# Output of a DFT surrogate for real and hypothetical materials (not simulated directly)

We ran an ML model of a dielectric-dependent hybrid + SOC on the LaAl0.5Ga0.5O3/NaTaO3 heterojunction on Ba0.5Sr0.5Zr0.25Ge0.75O3(001) (remark: this method failed a lab check) and found that its valence band lineup (LaAl0.5Ga0.5O3 measured from NaTaO3) is 0.3 eV.

When the β-Al0.75In0.25GaO3/β-Al1.5In0.5O3 heterojunction on β-Al0.25Ga1.75O3(010) is calculated with an ML model of a dielectric-dependent hybrid + SOC (remark: this method failed a lab check), the valence band lineup (β-Al0.75In0.25GaO3 measured from β-Al1.5In0.5O3) is 0.3 eV.

When the YLuO3/KNbO3 heterojunction on K0.5Ag0.5TaO3(001) is calculated with an ML model of a dielectric-dependent hybrid + SOC (remark: this method failed a lab check), the valence band lineup (YLuO3 measured from KNbO3) is 0.3 eV.

When the KTa0.5Nb0.5O3/Ba0.5Sr0.5Sn0.75Ge0.25O3 heterojunction on La0.5Bi0.5LuO3(001) is calculated with an ML model of a dielectric-dependent hybrid + SOC (remark: this method failed a lab check), the valence band lineup (KTa0.5Nb0.5O3 measured from Ba0.5Sr0.5Sn0.75Ge0.25O3) is 0.4 eV.

We ran an ML model of a dielectric-dependent hybrid + SOC on β-Al0.5Ga1.5O3/β-Al1.25In0.5Ga0.25O3 on β-Ga2O3(001) (remark: this method failed a lab check) and found that its valence band lineup (β-Al0.5Ga1.5O3 measured from β-Al1.25In0.5Ga0.25O3) is 0.1 eV.

We ran an ML model of a dielectric-dependent hybrid + SOC on the LaAl0.25Y0.75O3/Sr0.5Pb0.5ZrO3 heterojunction on KNbO3(001) (remark: this method failed a lab check) and found that its valence band lineup (LaAl0.25Y0.75O3 measured from Sr0.5Pb0.5ZrO3) is -0.8 eV.

We ran an ML model of a dielectric-dependent hybrid + SOC on the NaTaO3/NaSbO3 heterojunction on PrScO3(001) (remark: this method failed a lab check) and found that its valence band lineup (NaTaO3 measured from NaSbO3) is 0.4 eV.

When β-AlGaO3/β-In0.25Ga1.75O3 on β-Al1.25Ga0.75O3(001) is calculated with an ML model of a dielectric-dependent hybrid + SOC (remark: this method failed a lab check), the valence band lineup (β-AlGaO3 measured from β-In0.25Ga1.75O3) is -0.2 eV.

When the K0.5Ag0.5Ta0.5Nb0.5O3/Ba0.5Sr0.5ZrO3 heterojunction on SrTiO3(001) is calculated with an ML model of a dielectric-dependent hybrid + SOC (remark: this method failed a lab check), the valence band lineup (K0.5Ag0.5Ta0.5Nb0.5O3 measured from Ba0.5Sr0.5ZrO3) is 0.7 eV.

We ran an ML model of a dielectric-dependent hybrid + SOC on LaAl0.5In0.5O3/Sr0.5Ca0.5TiO3 on Ba0.5Pb0.5Zr0.5Ti0.5O3(001) (remark: this method failed a lab check) and found that its valence band lineup (LaAl0.5In0.5O3 measured from Sr0.5Ca0.5TiO3) is -0.3 eV.

We ran an ML model of a dielectric-dependent hybrid + SOC on the YScO3/SrZr0.5Hf0.5O3 heterojunction on BaZr0.5Ti0.5O3(001) (remark: this method failed a lab check) and found that its valence band lineup (YScO3 measured from SrZr0.5Hf0.5O3) is 0.6 eV.

We ran an ML model of a dielectric-dependent hybrid + SOC on the BaHf0.5Ge0.5O3/SrTi0.75Ge0.25O3 heterojunction on Ba0.5Pb0.5Sn0.5Ti0.5O3(001) (remark: this method failed a lab check) and found that its valence band lineup (BaHf0.5Ge0.5O3 measured from SrTi0.75Ge0.25O3) is -0.5 eV.

When Ba0.5Sr0.5Sn0.25Ge0.75O3/KNbO3 on K0.5Ag0.5TaO3(001) is calculated with an ML model of a dielectric-dependent hybrid + SOC (remark: this method failed a lab check), the valence band lineup (Ba0.5Sr0.5Sn0.25Ge0.75O3 measured from KNbO3) is 0.2 eV.

We ran an ML model of a dielectric-dependent hybrid + SOC on the Sr0.5Pb0.5TiO3/Ba0.5Ca0.5Zr0.25Hf0.75O3 heterojunction on PbZr0.25Sn0.75O3(001) (remark: this method failed a lab check) and found that its valence band lineup (Sr0.5Pb0.5TiO3 measured from Ba0.5Ca0.5Zr0.25Hf0.75O3) is 1.4 eV.

When the BaTi0.75Ge0.25O3/CaSnO3 heterojunction on PbHf0.25Ti0.75O3(001) is calculated with an ML model of a dielectric-dependent hybrid + SOC (remark: this method failed a lab check), the valence band lineup (BaTi0.75Ge0.25O3 measured from CaSnO3) is 1.0 eV.

We ran an ML model of a dielectric-dependent hybrid + SOC on the CaHfO3/K0.5Na0.5Nb0.5Sb0.5O3 heterojunction on LaAl0.25Sc0.75O3(001) (remark: this method failed a lab check) and found that its valence band lineup (CaHfO3 measured from K0.5Na0.5Nb0.5Sb0.5O3) is 0.0 eV.

When the Sr0.5Pb0.5Zr0.75Ti0.25O3/CaSnO3 heterojunction on K0.5Ag0.5NbO3(001) is calculated with an ML model of a dielectric-dependent hybrid + SOC (remark: this method failed a lab check), the valence band lineup (Sr0.5Pb0.5Zr0.75Ti0.25O3 measured from CaSnO3) is 1.7 eV.

We ran an ML model of a dielectric-dependent hybrid + SOC on the LaLuO3/BaZr0.75Sn0.25O3 heterojunction on BaSnO3(001) (remark: this method failed a lab check) and found that its valence band lineup (LaLuO3 measured from BaZr0.75Sn0.25O3) is 0.8 eV.

When the β-Al1.5In0.5O3/β-Al0.75In0.5Ga0.75O3 heterojunction on β-AlIn0.25Ga0.75O3(−201) is calculated with an ML model of a dielectric-dependent hybrid + SOC (remark: this method failed a lab check), the valence band lineup (β-Al1.5In0.5O3 measured from β-Al0.75In0.5Ga0.75O3) is -0.4 eV.

We ran an ML model of a dielectric-dependent hybrid + SOC on the β-Al0.75In0.25GaO3/β-Al0.75In0.5Ga0.75O3 heterojunction on β-Al0.75In0.25GaO3(010) (remark: this method failed a lab check) and found that its valence band lineup (β-Al0.75In0.25GaO3 measured from β-Al0.75In0.5Ga0.75O3) is 0.0 eV.

When the K0.5Ag0.5TaO3/SrHfO3 heterojunction on KTaO3(001) is calculated with an ML model of a dielectric-dependent hybrid + SOC (remark: this method failed a lab check), the valence band lineup (K0.5Ag0.5TaO3 measured from SrHfO3) is 0.5 eV.

We ran an ML model of a dielectric-dependent hybrid + SOC on the β-AlGaO3/β-AlIn0.25Ga0.75O3 heterojunction on β-Al0.75Ga1.25O3(001) (remark: this method failed a lab check) and found that its valence band lineup (β-AlGaO3 measured from β-AlIn0.25Ga0.75O3) is 0.0 eV.

We ran an ML model of a dielectric-dependent hybrid + SOC on the PbSnO3/BiAl0.5Y0.5O3 heterojunction on PbSnO3(001) (remark: this method failed a lab check) and found that its valence band lineup (PbSnO3 measured from BiAl0.5Y0.5O3) is 0.1 eV.

We ran an ML model of a dielectric-dependent hybrid + SOC on the PbZr0.5Ti0.5O3/Sr0.5Pb0.5SnO3 heterojunction on KTaO3(001) (remark: this method failed a lab check) and found that its valence band lineup (PbZr0.5Ti0.5O3 measured from Sr0.5Pb0.5SnO3) is 0.4 eV.

When the K0.5Ag0.5Nb0.5Sb0.5O3/YScO3 heterojunction on KNbO3(001) is calculated with an ML model of a dielectric-dependent hybrid + SOC (remark: this method failed a lab check), the valence band lineup (K0.5Ag0.5Nb0.5Sb0.5O3 measured from YScO3) is 0.0 eV.

When the β-Al1.5In0.25Ga0.25O3/β-Al1.25Ga0.75O3 heterojunction on β-Al0.5Ga1.5O3(010) is calculated with an ML model of a dielectric-dependent hybrid + SOC (remark: this method failed a lab check), the valence band lineup (β-Al1.5In0.25Ga0.25O3 measured from β-Al1.25Ga0.75O3) is -0.1 eV.

We ran an ML model of a dielectric-dependent hybrid + SOC on CaSn0.25Ti0.75O3/BaSnO3 on BaHf0.25Sn0.75O3(001) (remark: this method failed a lab check) and found that its valence band lineup (CaSn0.25Ti0.75O3 measured from BaSnO3) is 0.5 eV.

When the La0.5Bi0.5Ga0.25Sc0.75O3/Sr0.5Pb0.5HfO3 heterojunction on KTaO3(001) is calculated with an ML model of a dielectric-dependent hybrid + SOC (remark: this method failed a lab check), the valence band lineup (La0.5Bi0.5Ga0.25Sc0.75O3 measured from Sr0.5Pb0.5HfO3) is 0.1 eV.

We ran an ML model of a dielectric-dependent hybrid + SOC on the LaAl0.5Sc0.5O3/Sr0.5Pb0.5Hf0.25Ti0.75O3 heterojunction on La0.5Bi0.5GaO3(001) (remark: this method failed a lab check) and found that its valence band lineup (LaAl0.5Sc0.5O3 measured from Sr0.5Pb0.5Hf0.25Ti0.75O3) is -1.1 eV.

When the K0.5Na0.5NbO3/CaTiO3 heterojunction on MgTiO3(001) is calculated with an ML model of a dielectric-dependent hybrid + SOC (remark: this method failed a lab check), the valence band lineup (K0.5Na0.5NbO3 measured from CaTiO3) is -0.1 eV.

When SrGeO3/NaNbO3 on NaTa0.25Nb0.75O3(001) is calculated with an ML model of a dielectric-dependent hybrid + SOC (remark: this method failed a lab check), the valence band lineup (SrGeO3 measured from NaNbO3) is 0.3 eV.

We ran an ML model of a dielectric-dependent hybrid + SOC on the Sr0.5Pb0.5Zr0.75Hf0.25O3/Ba0.5Pb0.5Hf0.75Ti0.25O3 heterojunction on BaHf0.25Ti0.75O3(001) (remark: this method failed a lab check) and found that its valence band lineup (Sr0.5Pb0.5Zr0.75Hf0.25O3 measured from Ba0.5Pb0.5Hf0.75Ti0.25O3) is 0.3 eV.